Machine-learning estimates, not calculations

formula, theory, remark, work of separation per unit area [J/m2]
I4/mmm TiAl3(112) on P21/c Bi2O3(010), ML-r2SCAN+rVV10, this method failed a lab check: work of separation, 1.26
tetragonal HfSiS(001) covered by cubic Sc3InN(110), ML-r2SCAN+rVV10, -, 1.37
tetragonal BiOBr(001) covered by hexagonal Zr5Ge3(10-10), ML-r2SCAN+rVV10, this method failed a lab check: work of separation, 1.2
orthorhombic SrZrO3(010) covered by cubic CrN(100), ML-r2SCAN+rVV10, -, 2.56
orthorhombic BaCu4S3(010) covered by orthorhombic BaNb2O6(010), ML-r2SCAN+rVV10, -, 0.69
cubic HoTe(100) covered by hexagonal Nd(0001), ML-r2SCAN+rVV10, -, 1.44
cubic RbBr(110) covered by cubic YPtSb(110), ML-r2SCAN+rVV10, -, 0.82
orthorhombic HfSi(210) covered by cubic Bi2Ru2O7(100), ML-r2SCAN+rVV10, -, 2.34